Li21Na3SiSn7 (No. 176) | ML-r²SCAN | κL,min 0.82 W/(m K)
BiPrSe3 (No. 11) | ML-r²SCAN+rVV10 | κL,min 0.43 W/(m K)
Bi2NZn6 (No. 225) | ML-r²SCAN (remark: probably metallic, and in good metals electrons carry most of the heat) | κL,min 0.45 W/(m K)
Hf5H9N3Se (P-1) | ML-r²SCAN+rVV10 | κL,min 1.1 W/(m K)
Au6Ba2InSi (No. 166) | ML-r²SCAN (remark: probably metallic, and in good metals electrons carry most of the heat) | κL,min 0.37 W/(m K)
Ag4Al2Y (No. 139) | ML-r²SCAN (remark: probably metallic, and in good metals electrons carry most of the heat) | κL,min 0.71 W/(m K)
SrTl3In3Te2S5 (P1) | ML-r²SCAN | κL,min 0.31 W/(m K)
RhTa (No. 221) | ML-r²SCAN (remark: probably metallic, and in good metals electrons carry most of the heat) | κL,min 0.73 W/(m K)
B5Ca (No. 71) | ML-r²SCAN (remark: probably metallic, and in good metals electrons carry most of the heat) | κL,min 3.0 W/(m K)
HfMnO8P2 (No. 119) | ML-r²SCAN+U | κL,min 1.7 W/(m K)
BrSi2 (No. 4) | ML-r²SCAN | κL,min 0.56 W/(m K)
F4Hf12NiPd7Zn12 (No. 156) | ML-r²SCAN (remark: probably metallic, and in good metals electrons carry most of the heat) | κL,min 0.75 W/(m K)
Hf4Ir7Si6 (No. 229) | ML-r²SCAN (remark: probably metallic, and in good metals electrons carry most of the heat) | κL,min 1.0 W/(m K)
Ir10Mn2Ti3W3 (No. 115) | ML-r²SCAN (remark: probably metallic, and in good metals electrons carry most of the heat) | κL,min 1.0 W/(m K)
IMg2P3 (No. 15) | ML-r²SCAN | κL,min 0.76 W/(m K)
AlGe6Cu5 (Cmmm) | ML-r²SCAN (remark: probably metallic, and in good metals electrons carry most of the heat) | κL,min 0.75 W/(m K)
BaGaYO4 (C2) | ML-r²SCAN | κL,min 1.0 W/(m K)
Ba6RhSn2 (P21/c) | ML-r²SCAN (remark: probably metallic, and in good metals electrons carry most of the heat) | κL,min 0.24 W/(m K)
CoMg6Sr16 (No. 225) | ML-r²SCAN (remark: probably metallic, and in good metals electrons carry most of the heat) | κL,min 0.30 W/(m K)
AsPTe16Zr4 (No. 115) | ML-r²SCAN (remark: probably metallic, and in good metals electrons carry most of the heat) | κL,min 0.33 W/(m K)
C14H12CdN6O2S2 (No. 14) | ML-r²SCAN+rVV10 | κL,min 0.9 W/(m K)
MoV5 (No. 65) | ML-r²SCAN (remark: probably metallic, and in good metals electrons carry most of the heat) | κL,min 1.1 W/(m K)
Ag8Ga2In (No. 12) | ML-r²SCAN (remark: probably metallic, and in good metals electrons carry most of the heat) | κL,min 0.56 W/(m K)
CuGaY4 (No. 15) | ML-r²SCAN (remark: probably metallic, and in good metals electrons carry most of the heat) | κL,min 0.52 W/(m K)